# Surrogate-model predictions for known or invented materials (not simulated directly)

Calculations on Y2MgAg3 [P-3m1] with ML-r2SCAN yield a volume of 22.2 Å³/atom.

Calculations on F5IrMg [R-3] with ML-r2SCAN yield a volume of 12.5 Å³/atom.

Calculations on Ra3Se6Y2 [R-3c] with ML-HSE06 yield a volume of 33.6 Å³/atom.

With ML-r2SCAN, we obtain for PbTaZr2 [Cmcm] a volume of 22.2 Å³/atom.

With ML-r2SCAN, we obtain for CdCu2Se4Ti [P-42m] a volume of 23.8 Å³/atom.

With ML-r2SCAN, we obtain for HfIr4MgZn2 [P4/mmm] a volume of 14.8 Å³/atom.

Calculations on CsSSeTb [P21/c] with ML-rev-vdW-DF2 yield a volume of 30.9 Å³/atom.

Calculations on Cu4NiRh6Y9 [Pmm2] with ML-PBEsol yield a volume of 19.4 Å³/atom.

With ML-r2SCAN, we obtain for Co3Pd [P63/mmc] a volume of 11.9 Å³/atom.

With ML-r2SCAN, we obtain for Ac5Sn3 [P63/mcm] a volume of 39.3 Å³/atom.

With ML-rev-vdW-DF2, we obtain for Ni4Sr3 [R-3m] a volume of 25.6 Å³/atom.

Calculations on BCaNiO6Ta [P-1] with ML-r²SCAN+U yield a volume of 10.7 Å³/atom.

With ML-r2SCAN, we obtain for Ag2LaO3 [Pmc21] a volume of 15.2 Å³/atom.

With ML-r2SCAN, we obtain for Be2H6Sr [P4/mmm] a volume of 9.67 Å³/atom.

Calculations on ZnC3O4 [R-3m] with ML-r²SCAN+U yield a volume of 11.9 Å³/atom.

Calculations on AgNi2Sc5 [I4/mcm] with ML-r2SCAN yield a volume of 19.4 Å³/atom.

Calculations on Cr2NNbP [Cmcm] with ML-r2SCAN yield a volume of 12.0 Å³/atom.

Calculations on Ni2CuPt2 [P-3m1] with ML-r2SCAN yield a volume of 12.9 Å³/atom.

Calculations on ScNiRhGa [F-43m] with ML-r2SCAN yield a volume of 14.2 Å³/atom.

With ML-r²SCAN+rVV10, we obtain for H4MgSe3 [Pmc21] a volume of 18.2 Å³/atom.

Calculations on Re15MoC16 [P-4m2] with ML-r2SCAN yield a volume of 10.4 Å³/atom.

With ML-r2SCAN, we obtain for TbZr6Mo2IrRh2 [P-6m2] a volume of 19.6 Å³/atom.

Calculations on RhAuIr2 [Amm2] with ML-r2SCAN yield a volume of 15.1 Å³/atom.

With ML-r²SCAN+rVV10, we obtain for As7Ba8Zn3 [C2] a volume of 31.6 Å³/atom.

With ML-r2SCAN, we obtain for Ag2Cr2Se6U [C2/m] a volume of 23.7 Å³/atom.

Calculations on BiCa2Cl7HgLi2S2 [C2/m] with ML-r²SCAN+rVV10 yield a volume of 24.8 Å³/atom.

Calculations on GaMg2Sc [P4/mmm] with ML-r2SCAN yield a volume of 20.2 Å³/atom.

Calculations on Bi4HgNb2O16Pd2 [Pc] with ML-r²SCAN+rVV10 yield a volume of 12.8 Å³/atom.

Calculations on Th2Y3 [P4/mbm] with ML-r2SCAN yield a volume of 32.7 Å³/atom.

Calculations on Th2Ti14Mo2N19 [Amm2] with ML-r2SCAN yield a volume of 10.4 Å³/atom.

With ML-r2SCAN, we obtain for Co2NiSi3 [P212121] a volume of 11.0 Å³/atom.

With ML-r2SCAN, we obtain for AuFe2Sc8 [C2/m] a volume of 20.8 Å³/atom.